To the reader: each result here is what a machine-learned model estimates the named functional would give, not a calculation or measurement. Some random noise has been added.

Within the ML-predicted HSE06 approximation, the pair dissociation energy (energy needed to split the neutral pair into isolated neutral defects) for the first-neighbour pair formed by interstitial Pt and Se occupying one Si site in SiGe, ordered as zinc blende (the real alloy is random) takes the value 0.94 eV.
With ML-predicted HSE06, the binding energy of the added interstitial for one H atom in an interstitial position held at a cluster of three Mg substituted next to a vacancy in Ge (Fd-3m) (remark: all defects neutral) is 2.6 eV.
Density functional theory with ML-predicted HSE06 puts the pairwise binding energy for one W atom in place of a host Ge atom and the Al interstitial in adjacent positions in the SiGe (F-43m) lattice (remark: all defects neutral) at about 2.8 eV.
For the pairing energy (isolated neutral defects minus neutral pair, positive if bound) of the 1NN complex of Mg substituting for Si with the Ge-on-Si substitution in silicon, ML-predicted HSE06 yields 0.3 eV.
Entry for the Br-on-Ge substitution and Ga substituting for Si in adjacent positions in the SiGe lattice: ML-predicted HSE06 pair binding energy (energy of the isolated neutral defects minus that of the neutral pair) = 1.9 eV.
Density functional theory with ML-predicted HSE06 puts the interstitial trapping energy for germanium containing an extra Na atom between lattice sites attached to a vacancy decorated with one Te on adjacent substitutional sites (remark: all defects neutral) at 1.53 eV.
Checked the ML-predicted HSE06 neutral-interstitial binding energy for the vacancy-dopant cluster TeV in germanium with interstitial S attached and got 3.00 eV.
Note that the ML-predicted HSE06 binding energy (neutral pair relative to its separate neutral parts, positive if bound) for substitutional Be on the Ge site with Zr at an interstitial site as its nearest neighbour in germanium is about 1.7 eV.
